Estimated by a model fitted to DFT

1. Mo5Si3(101) (I4/mcm) deposited on As2Te3(100) (C2/m): ML-r2SCAN+rVV10 (remark: this method failed a lab check: work of separation) W_sep 2.3 J m-2